compound, symmetry, system, method, result
PbLi2I4, "I-42d, #122", -, ML-HSE06, predicted least direct gap with spin-orbit coupling 2.79 eV
TaAuPd5, "P4/mmm, #123", -, ML-r2SCAN, elastic constant (C44) 83.2 GPa
LiAg2Cs3TeO6, "P31m, #157", -, ML-r2SCAN, elastic constant (C12) 29 GPa
C10H18O4Pb, "P-1, #2", -, ML-r2SCAN+rVV10 shifted to the HSE06 gap, Abbe number 47.6
BaIrPdGa2, P2/m, -, ML-r2SCAN, colour CIELAB (L*) 77.5
CeGe3O5, "P212121, #19", T/K = 300, ML-r2SCAN, heat capacity weighted anharmonic linewidth percent of frequency 3.25
cubic TaC(100) on orthorhombic Ru5Si3(010), -, -, ML-r2SCAN+rVV10, contact potential -1.05 eV
Sr2ScAlO5, Ima2, -, ML-r2SCAN+D4, volume 13.6 Å³ per atom
Co8HfMg3, "P3m1, #156", -, ML-r2SCAN, elastic constant (C44) 38.2 GPa
C5H2AgK5, Pna21, -, ML-r2SCAN+rVV10 shifted to the HSE06 gap, refractive index at long wavelengths 1.88
Co6Gd2Sr3Si2O16, "P3m1, #156", -, ML-r2SCAN+U, elastic constant (C12) 94 GPa
Ba6Co(CN2)2N3, P21212, -, ML-HSE06, reflectance below the gap 0.148
Ir32Ni8V3Nb21, "I4/mmm, #139", -, ML-r2SCAN, log moment slope with log volume 5.25
SrPd2Al5, Immm, -, ML-r2SCAN, width of hyperbolic range 0.000 eV
Ga2SbP, "I-42d, #122", T/K = 300, ML-r2SCAN+rVV10, lattice thermal conductivity 28.8 W/(m K)
BGO (Ge3Bi4O12), -, -, ML-r2SCAN, size of hydrostatic d 0.06 pC/N
Ga3InZnNa4Sb6, "Pc, #7", T/K = 300, ML-r2SCAN+rVV10, median lifetime (heat carriers) 9.9 ps
Tb2SrSe4, "Pnma, #62", -, ML-r2SCAN+rVV10 shifted to the HSE06 gap, direct absorption at 589 nm 0.0 per μm
VRu5, "Cmmm, #65", -, ML-r2SCAN, Young's modulus 422 GPa
CdCu2SiTe4, "I-42m, #121", -, ML-r2SCAN+rVV10, hole mass (in the ab plane) 0.48 m_e
Ir3Pu5, "I4/mcm, #140", -, ML-r2SCAN, Curie Weiss temperature 49 K
PdRh3Sr2Ge4, "P-4m2, #115", -, ML-r2SCAN, highest plasma frequency 4.66 eV
Ag5CdSbS2O4, "P-31c, #163", -, ML-r2SCAN, elastic constant (C44) 15.4 GPa
Li3SmP2O8, "P21/m, #11", -, ML-r2SCAN shifted to the HSE06 gap, onset of direct absorption at 1 per μm 7.67 eV
ScAuIn, Pnma, -, ML-r2SCAN, interband ε2 (1 eV) 30.0
MgPbF4, "C2/c, #15", -, ML-r2SCAN, widest phonon gap 2 cm-1
TcZn4N5, "I-4, #82", -, ML-HSE06, net moment 0.000 μB per atom
AlSn3S2, "Immm, #71", -, ML-r2SCAN, reflectance (450 nm) 55.5 %
CuSe2O6F2, "P21/c, #14", -, ML-r2SCAN+rVV10, vibrational free energy (298 K) 37 meV/atom
Ta2Cu3Tl3S8, "C2, #5", -, ML-r2SCAN+rVV10 shifted to the HSE06 gap, onset of direct absorption at 10 per μm 3.32 eV
Ga5Co6ReNi3, Fm-3m, -, ML-r2SCAN, states at Fermi level 0.436 per eV per atom
CsMoS2O8, "C2/m, #12", -, ML-r2SCAN+U, hole density of states mass 10.3 m_e